Every entry in this file is a machine-learned estimate of what the listed functional would return, not a calculated or measured result. Some random noise has been added.

For reference, the ML-estimated HSE binding energy of the complex (energy released on pairing) for neutral defects for Sb on As's site next to Se on As's site in zinc-blende GaAs (F-43m) is 0.2 eV.
We consider an overlayer of In(101) on TaN-terminated Ta2N(-12-11) with 8.8 chlorine atoms per square nanometre at the buried interface (remark: not checked against measurements), for which the ML-estimated r²SCAN relaxed work of adhesion is 0.0 J/m^2.
In the ML-estimated r2SCAN+rVV10 description of rutile-structured TiO2(101) covered first with 9.0 atoms of oxygen per square nanometre and then with Pd(111) (remark: this method failed a lab check: a work of adhesion's change between two substrates), the separation energy per unit area (after relaxation, impurity kept on the side that minimizes the energy) is 0.5 J/m^2.
ML-estimated HSE cumulative binding energy for a complex of one vacancy and two Be and two Mg on adjoining lattice sites in Si (elemental silicon) (remark: all defects neutral): 5.4 eV.
The short answer is that the ML-estimated HSE capture energy (drop in energy on adding one neutral interstitial to the neutral cluster) for interstitial vanadium bound to a vacancy whose nearest neighbours include one As in Ge is 3.7 eV.
ML-estimated r²SCAN predicts the segregation energy (negative when the best interface site is more stable than a site inside the semiconductor) for the RhSi (FeSi type)/Ge(110) heterointerface hosting substitutional selenium on the Ge site (remark: an idealized interface) to be -2.1 eV.
If you need the binding energy of the complex (neutral pair from neutral constituents, isolated defects minus complex) for the Nb_Y–P_O complex in C-type Y2O3, ML-estimated HSE gives 4.7 eV.
ML-estimated HSE binding energy (positive if they attract) (between neutral defects) for a S interstitial defect adjacent to a Bi-for-Cd substitution (S_{i}–Bi_{Cd}) in zinc blende CdTe: 1.9 eV.
The ML-estimated r²SCAN work of separation for an overlayer of Sb(0001) on NiSi(111) with hydrogen at 8.8 atoms per nm² at the buried interface (remark: not checked against measurements) is 0.3 J/m^2.
The value we adopt for the ML-estimated r²SCAN bulk-to-interface transfer energy (dopant energy at the best interface site minus that in the semiconductor) of ruthenium at an interstitial site at the interface between NiSi2 and Si(110) (remark: an idealized interface) is about -1.3 eV.
When a-SiO1.22N0.52 on SiGe(001) with an interstitial hafnium atom at the interface (remark: an idealized interface; a learned potential made the glass) is treated with ML-estimated r²SCAN, the minimum segregation energy (interface minus semiconductor interior, at the most favourable site) is -5.2 eV.
The value we adopt for the ML-estimated r²SCAN interfacial work of separation of the interface between TiN(001) and V2C(110) containing hydrogen at 1/2 monolayer coverage (remark: not checked against measurements) is 1.54 J/m^2.
As for a single palladium interstitial at an interface site in the NbGe2 (CrSi2 type)/Si(001) stack (remark: an idealized interface), the segregation energy (energy change on moving the dopant from inside the semiconductor to its most stable interface site) with ML-estimated r²SCAN comes out at -1.8 eV.
